A neutral Ca vacancy in CaLaGa3S7 (P21) (Ca-rich) was studied in ML-DFT (r2SCAN), where its E$_{f}$ equals 6.81 eV.
A neutral O vacancy in B2SiO5 (Pnnm) (O-rich) was studied in ML-DFT (r2SCAN), where its E$_{f}$ equals 5.80 eV.
A neutral vacant In site (VIn) in CsIn$_{4}$Ga$_{3}$ (R-3m, rhombohedral) (under indium-rich conditions) was studied in ML-DFT (r2SCAN), where its E$_{f}$ equals 0.62 eV.
Within ML-r2SCAN+rVV10, a neutral vacant Se site (VSe) in Na$_{2}$Ca$_{2}$Se$_{3}$ (C2/c, monoclinic) (under selenium-rich conditions) is found to have an E$_{f}$ of 4.91 eV.
A neutral vacant Pt site (VPt) in Pt$_{2}$Ge$_{3}$ (P2$_{1}$/m, monoclinic) (under platinum-rich conditions) was studied in ML-DFT (r2SCAN), where its E$_{f}$ equals 1.82 eV.
Within ML-DFT (r2SCAN), a neutral vacant Sc site (VSc) in ScGe$_{3}$Te$_{6}$ (P-1, triclinic) (under scandium-rich conditions) is found to have an E$_{f}$ of 4.89 eV.
Within ML-DFT (r2SCAN), a neutral vacant O site (Va$_\text{O}$) in ferric vanadate (FeVO$_{4}$) (Pc, monoclinic) (under oxygen-rich conditions) is found to have an E$_{f}$ of 2.89 eV.
Within ML-DFT (r2SCAN), a neutral N vacancy in Mg13Ge5N2 (P4/mmm) (N-rich) is found to have an E$_{f}$ of 3.40 eV.
A neutral vacant I site (VI) in Cs$_{2}$AuI (P2$_{1}$/m, monoclinic) (under iodine-rich conditions) was studied in ML-r2SCAN+rVV10, where its E$_{f}$ equals 3.61 eV.
Within ML-DFT (r2SCAN), a neutral vacant C site (VC) in LaZr$_{2}$NbC$_{4}$ (R-3m, rhombohedral) (under carbon-rich conditions) is found to have an E$_{f}$ of -0.02 eV.
A neutral vacant Zr site (VZr) in Zr$_{8}$Nb$_{3}$Si$_{3}$PbAu$_{3}$ (P4mm, tetragonal) (under zirconium-rich conditions) was studied in ML-DFT (r2SCAN), where its E$_{f}$ equals 2.14 eV.
A neutral Ti vacancy in Ti5GeSi2 (Cmcm) (Ti-rich) was studied in ML-DFT (r2SCAN), where its E$_{f}$ equals 2.49 eV.